Estimates, from a fitted model

For each compound: ML-estimated Debye temperature θ_D [K]; ML-estimated thermal conductivity [W/(m K)]
AlSbCo2 | 384 21.9
N0.7Sn0.3 | 578 33.1
CuZrSi | 461 17.6
Ni<sub>2</sub>RbS<sub>2</sub> | 230 4.12
CuLaBN | 408 17.6
CCr<sub>6</sub>Ni<sub>6</sub> | 481 3.90
FeGd<sub>1.92</sub>Ga<sub>0.08</sub>S<sub>4</sub> (Pnma) | 288 1.51
Ba<sub>3</sub>P<sub>20</sub> | 272 2.38
In<sub>2.085</sub>S<sub>2.8</sub>As<sub>0.2</sub> | 238 1.78
Sr3Al2Sn3O12 | 516 3.37
Nb0.9Pr0.1 | 237 13.9
HoSi₂Ir | 308 16.7
VB12 | 1108 38.6
Y<sub>3</sub>BWO<sub>9</sub> | 443 2.16
SmLiSi | 374 2.98
Cr1.8Fe0.2GeC | 507 8.4
Cu<sub>0.0285</sub>Li<sub>0.0015</sub>TaS<sub>2</sub> | 245 9.5
Nb<sub>20.4</sub>Ru<sub>3.42</sub>Fe<sub>2.28</sub>Ge<sub>3.9</sub> (P4<sub>2</sub>/mnm) | 403 10.4
BaNi2Al9 | 429 41.4
Bi<sub>2</sub>Fe<sub>3</sub> | 209 5.5
AsW | 368 10.8
Au<sub>5</sub>MnAs | 153 20.0
K<sub>5</sub>Sb<sub>4</sub> | 165 0.79
Dy2Si8Ni6Ru5 | 433 14.5
NiTaTe<sub>2</sub> | 171 2.69
AgSb<sub>0.5</sub>Bi<sub>0.5</sub>P<sub>2</sub>Se<sub>6</sub> | 170 0.96
SrAg<sub>2</sub>Ge<sub>0.9</sub>Si<sub>0.1</sub>Se<sub>4</sub> | 176 0.476
Zn<sub>6</sub>Sr<sub>2</sub>BaAs<sub>6</sub> | 282 1.93
Cu<sub>4</sub>H<sub>4</sub>Os<sub>4</sub>C<sub>2</sub>O<sub>15</sub> | 298 2.97
Fe<sub>2</sub>LaSb<sub>2</sub> | 249 4.66
Ba0.92Sn6.31Te4As5.69 | 199 0.85
Sr5Ce4Bi5 | 172 1.07